Estimates, from a fitted model

# ML-estimated E_g [eV]; ML-estimated rigidity modulus [GPa]
K1.6Rb0.4TaCl6 = 1.4, 5.9
CuTlO₃ = 1.3, 37
Sr₀.₀₅Ba₀.₉₅HF = 4.5, 22
Zn₀.₄₈Mn₀.₅₂Ga₂Se₄ = 2.4, 23
SrSc₂O₄ = 5.5, 80
In₃KSe₅ = 2.1, 11
RbNa₂P₀.₃As₀.₇S₄ = 3.0, 9
KAgSnSe3 = 1.6, 10
Si₀.₂₂Ge₀.₇₈ = 0.9, 55
La₀.₂₉Y₀.₇₁H₃ = 2.3, 50
Pb₂.₄₁Sn₀.₅₉O₄ = 2.5, 27
BrGdMoO5 = 3.0, 25
Fm3̄m La₀.₉₂Pr₀.₀₈H₂.₉ = 1.9, 42
Zn₀.₉₉Ga₀.₀₄Sb₀.₀₁Se₀.₉₆ = 2.5, 28
scandium bromide (ScBr₃) = 4.0, 10
Ga₁.₆Al₀.₄SiO₅ = 6.6, 74
Nb7Cu3O19 = 1.7, 50
Ge₃FeP₃ = 0.78, 71
Sc₀.₅Ho₀.₅Ni₀.₉₂Sb = 0.18, 61
GdKSe₂ = 3.1, 23
AlCr3Cd2S8 = 1.7, 34
K2Hf0.8Si0.2F6 = 9.1, 16
TlNa₅Se₄ = 1.9, 11
Cr2FeSbO6 = 1.8, 90